Properties predicted by machine learning for possibly hypothetical materials (not first-principles results)

formula, symmetry, system, theory, remark, result
"a-Si–Ta–Y–O (25.61 at.% Si, 6.16 at.% Ta, 0.65 at.% Y and 67.59 at.% O)", -, -, ML-DFT-r2SCAN, a learned potential made the glass, E_form -2.94 eV atom⁻¹
Be (0001)–rutile-type SiO2 (110) interface, -, -, ML-r²SCAN+rVV10, this method failed a lab check, work of separation 0.79 J/m2
MgCuSe, "F-43m, No. 216", -, ML-DFT-r2SCAN, -, ρ(300 K) 28.4 μΩ-cm
PtTe2 monolayer contacted by Pb (110), -, -, ML-r²SCAN+rVV10, -, unrelaxed interfacial cleavage energy 0.55 J/m2
Ca2InO3(TcO4), "Cm, No. 8", "Ca_In + In_Ca antisite pair, charge: 0", ML-DFT-r2SCAN, -, formation energy of a pair of neighbouring anti-site defects 0.76 eV
Sr12Al9PdAu2, P4/mmm, -, ML-DFT-r2SCAN, -, plasma energy 3.20 eV
Li4GaSbO6, C2, -, ML-DFT-r2SCAN, -, bulk modulus B 109 GPa
rhombohedral MgB9N (10-11) with an orthorhombic Ta3N5 (110) overlayer, -, -, ML-r²SCAN+rVV10 with HSE06 band edges, -, valence band lineup (Ta3N5 measured from MgB9N) -0.99 eV
K2SbF5, "Cm, No. 8", (111) face, ML-DFT-r2SCAN, -, surface energy γ 0.23 J/m2
Ru2C, "I4/mmm, No. 139", (001) face, an ML model of the study of adsorption in HSE06+D4 (starting from r²SCAN's structures), -, adsorption energy of nitrogen from HSE06 with the D4 dispersion correction -0.81 eV
Ba4Nb2O9, "P-3c1, No. 165", (0001) face, ML-DFT-r2SCAN, -, ionisation energy 2.69 eV
Lu7ScW4O24, "P321, No. 150", -, ML-DFT-r2SCAN, -, valence-band hole effective mass 5.5 m₀